Compound & Space group & System & Theory & Remark & Result \\
\hline
YSc14Co12Te4 & No. 139 & (001) facet & ML-r²SCAN & - & work function φ 4.13 eV \\
Sm2CoGeO6 & P21/c & - & ML-HSE & - & high-frequency relative permittivity 4.24 \\
GaAs/In0.375Al0.4375Ga0.1875P heterojunction grown on GaAs0.5P0.5(110) & - & - & ML-HSE06+SOC & this method failed a lab check & conduction-band offset (In0.375Al0.4375Ga0.1875P minus GaAs) -0.14 eV \\
KLaCdCl6 & No. 163 & - & ML-r2SCAN+rVV10 & - & estimated energy gap 5.01 eV \\
GdAl & No. 123 & (110) facet & an ML model of the study of adsorption in HSE06 (starting from r2SCAN's structures) & - & HSE06-calculated fluorine adsorption energy ΔE_F -2.33 eV \\
C0.6Se0.29Te0.11 glass & - & - & ML-r²SCAN & a learned potential made the glass & zero-frequency dielectric constant 10.6 \\
Ba2AcFeO5 & No. 14 & - & ML-r2SCAN+U & - & effective mass of holes 13.2 m₀ \\
interface between Pb (001) and Ta2O5 (111) & - & - & ML-r2SCAN+rVV10 & this method failed a lab check & work of separation 0.36 J/m² \\